# Surrogate-model predictions

ML-r²SCAN run on ordered Rb0.375K0.625H in R-3m, at a temperature of 300 K finished: median free path (heat carriers) = 24 nm